Surrogate-model predictions for possibly hypothetical materials:

ML-r²SCAN run on Zr2AlSi2(101) surface [P4/mbm, tetragonal] finished: work function = 4.11 eV
ML-r²SCAN run on Mg [P6/mmm, hexagonal], isolated Si solute atom finished: heat of solution from its element = 0.05 eV